Surrogate-model predictions

trigonal Ta₂C(0001) grown on cubic ScAl₃(100)
functional: surrogate r2SCAN+rVV10
work of separation: 4.17 J/m^2

C15 HfMo₂(111) grown on tetragonal WSi₂(110)
functional: surrogate r2SCAN+rVV10
work of separation: 4.89 J/m^2

cubic CoGa(110) grown on rhombohedral LiPb(11-20)
functional: surrogate r2SCAN+rVV10
work of separation: 1.63 J/m^2

rutile CoF₂(100) grown on cubic Si(111)
functional: surrogate r2SCAN+rVV10
work of separation: 1.78 J/m^2

Cu(111) on a B-terminated AlB₂(0001) substrate
functional: surrogate r2SCAN+rVV10
remark: this method has passed no lab check, and failed one on pairs that react
work of separation: 3.16 J/m^2

α-Pt₂Si(100) grown on orthorhombic PtGe₂(010)
functional: surrogate r2SCAN+rVV10
work of separation: 2.27 J/m^2

hexagonal Ni₃N(0001) grown on cubic NbC(100)
functional: surrogate r2SCAN+rVV10
work of separation: 3.48 J/m^2

Pm-3m ScPt3(100) on C2/m CuAl(10-1)
functional: surrogate r2SCAN+rVV10
work of separation: 4.41 J/m^2